Learned estimates of DFT results for materials that may not exist:

TiRhNi (P63/mmc) | ML-r2SCAN | DOS at the Fermi level (SOC included) 0.67 per eV per atom
CsNaTiO3 (C2/c), 300 K | ML-r2SCAN | % of heat-carrying phonon scattering from 4ph processes 11.1
amorphous Ge0.96Ta0.04O1.12N0.6 | ML-r2SCAN with HSE06's shift (remark: a learned potential made the glass; this method failed a lab check) | n at 633 nm 1.939
AgBi5S8 (F-43m) | ML-r2SCAN+rVV10 | electron effective mass mn* (density of states) 1.21 m0